Neural-network predictions for real and hypothetical materials (not calculations):

- Zr2Si on BeTe(001): ML-r2SCAN with HSE06 band edges (remark: this method failed a lab check) n-SBH 1.59 eV